Predictions of a model fitted to DFT for known or invented materials:

- LaIn2Bi2 in P63/mmc, (0001) surface: ML-BEEF-vdW, on RPBE's structures adsorption energy of H by BEEF-vdW 0.24 eV
- ordered Ge0.5Si0.5SbAs in Pbam: ML-hybrid DFT (HSE06) estimated band gap 1.19 eV
- Al(001)/SnO2-terminated BaSnO3(001) (cubic perovskite structure) interface: ML-r²SCAN+rVV10 (remark: this method failed a lab check) work of separation 2.07 J/m²
- amorphous Hf2Tb2O7 on top of GaP: ML-r²SCAN with hybrid band edges (remark: a learned potential made the glass; this method failed a lab check; 4f levels left out) electron barrier 1.42 eV